Rough figures, taken from calculations and perturbed at random

With approximate HSE06 hybrid DFT, we obtain for B-site C adjacent to a N monovacancy in hexagonal BN (remark: C_B–v_N can rearrange into a lower defect) an Eb (C_B[+1] + V_N[0] ⇌ (C_B–V_N)[+1], > 0 is attractive) of 0.63 eV.
With approximate HSE06 hybrid DFT, we obtain for N on S's site next to Se on S's site in 2H-MoS2 (P63/mmc) (remark: N_S–Se_S(-1) has its parts in two layers) an Eb (Fermi energy at mid-gap, > 0 is attractive) of 0.31 eV.
With approximate HSE06 hybrid DFT, we obtain for Si-site C adjacent to O-site S in alpha-quartz SiO2 (remark: C_Si–S_O(-2) can rearrange into a lower defect; some electrons of C_Si–S_O(-2) may be the host's own; C_Si–S_O can rearrange into a lower defect; the host may rearrange around C_Si–S_O(-2); some electrons of C_Si(-2) may be the host's own; the host may rearrange around C_Si(-2)) an Eb (C_Si[−2] + S_O[0] ⇌ (C_Si–S_O)[−2], > 0 is attractive) of 1.78 eV.
With approximate HSE06 hybrid DFT, we obtain for P at a substitutional site adjacent to an interstitial H atom in diamond (C) an Eb (P_C[+1] + H_i[0] ⇌ (P_C–H_i)[+1], > 0 is attractive) of -0.45 eV.
Calculations on Al-site Hf adjacent to an O monovacancy in theta-Al2O3 with approximate HSE06 hybrid DFT yield an Eb (Hf_Al[+1] + V_O[0] ⇌ (Hf_Al–V_O)[+1], > 0 is attractive) of 0.32 eV.
With approximate HSE06 hybrid DFT, we obtain for Hf-site Al adjacent to Hf-site Nb in monoclinic HfO2 an Eb (Al_Hf[−1] + Nb_Hf[−1] ⇌ (Al_Hf–Nb_Hf)[−2], > 0 is attractive) of -0.28 eV.
With approximate HSE06 hybrid DFT, we obtain for C-site Cl adjacent to Si-site Ti in 4H-SiC (P6_3mc, No. 186) an Eb (Cl_C[+1] + Ti_Si[0] ⇌ (Cl_C–Ti_Si)[+1], > 0 is attractive) of 1.27 eV.
Calculations on N-site P adjacent to a Ga monovacancy in wurtzite GaN with approximate HSE06 hybrid DFT (remark: P_N–v_Ga can rearrange into a lower defect) yield an Eb (Fermi energy at mid-gap, > 0 is attractive) of 2.35 eV.